Estimated by a model fitted to DFT

Task: estimate the surrogate HSE06 result for W replacing Al complexed with an interstitial Na atom (W(Al)–Naᵢ) in wurtzite AlN (P6₃mc, No. 186).
Answer: association energy for neutral pair from neutral constituents (positive if bound) 1.95 eV